Surrogate-model predictions

According to ML-HSE06, a pair made of a gallium atom occupying an oxygen lattice site and a sulfur atom occupying an oxygen lattice site (Ga(O)–S(O)) in ZnO has a binding energy (positive if they attract) (Fermi level at the conduction band's bottom) of 0.33 eV.
At the ML-HSE06 level, a pair made of a sodium atom occupying a calcium lattice site and the potassium interstitial (Na(Ca)–K(i)) in α-CaF2 shows a binding energy (positive if they attract) (Na_Ca(-1) + K_i(+1) → Na_Ca–K_i(0)) of 0.89 eV.
At the ML-estimated HSE06 level, a pair made of a sulfur atom occupying a phosphorus lattice site and the beryllium interstitial (S(P)–Be(i)) in GaP shows a binding energy (positive if they attract) (S_P(+1) + Be_i(+2) → S_P–Be_i(+3)) of -1.08 eV.
At the ML-HSE06 level, Ga on N's site next to Hf on Al's site in wurtzite AlN (P63mc) shows a binding energy (positive if they attract) (between neutral defects) of 2.64 eV.
At the surrogate HSE06 level, a pair made of a boron atom occupying an indium lattice site and a sodium atom occupying an indium lattice site (B(In)–Na(In)) in InP (remark: shallow levels aren't counted) shows a transition level above valence band (-1/-2) of 0.52 eV.
According to ML-estimated HSE06, a pair made of substitutional gallium and the cobalt interstitial (Ga(C)–Co(i)) in diamond (C) has a binding energy (positive if they attract) (Ga_C(-1) + Co_i(+1) → Ga_C–Co_i(0)) of 1.48 eV.
According to ML-predicted HSE06, a pair made of a calcium atom occupying a hafnium lattice site and a nickel atom occupying a hafnium lattice site (Ca(Hf)–Ni(Hf)) in polar orthorhombic HfO2 (Pca21) has a binding energy (positive if they attract) (Ca_Hf(-2) + Ni_Hf(0) → Ca_Hf–Ni_Hf(-2)) of 0.49 eV.
According to estimated HSE06, Sc on Ga's site next to W on Ga's site in beta-Ga2O3 (C2/m) (remark: shallow levels aren't counted) has a transition level above valence band (+1/0) of 3.53 eV.
According to surrogate r2SCAN, migration of the nickel interstitial in corundum Al2O3 (q=+1) has a migration barrier of 2.07 eV.
At the ML-predicted HSE06 level, Zn on Zr's site next to interstitial O in monoclinic ZrO2 (P21/c) shows a binding energy (positive if they attract) (Zn_Zr(0) + O_i(0) → Zn_Zr–O_i(0)) of 1.49 eV.
At the estimated r2SCAN level, migration of the aluminum interstitial in zincblende ZnS (q=+1) shows a migration barrier of 1.07 eV.
According to ML-predicted HSE06, As on N's site next to Nb on Ga's site in wurtzite GaN (P63mc) has a binding energy (positive if they attract) (As_N(0) + Nb_Ga(+1) → As_N–Nb_Ga(+1)) of 0.36 eV.
According to estimated HSE06, a pair made of a boron atom occupying an indium lattice site and interstitial oxygen (B(In)–O(i)) in InGaZnO4 (P2/m) (an ordered alloy) has a binding energy (positive if they attract) (B_In(0) + O_i(-2) → B_In–O_i(-2)) of 0.71 eV.
At the ML-predicted HSE06 level, C on Ti's site next to Cl on O's site in anatase TiO2 (I41/amd) (remark: shallow levels aren't counted) shows a transition level above valence band (+7/+3) of 0.87 eV.
According to ML-predicted HSE06, migration of the palladium interstitial in ZnSe (q=0) has a migration barrier of 0.41 eV.
According to ML-predicted r2SCAN, migration of the scandium interstitial in rutile SnO2 (q=+3) has a migration barrier of 0.51 eV.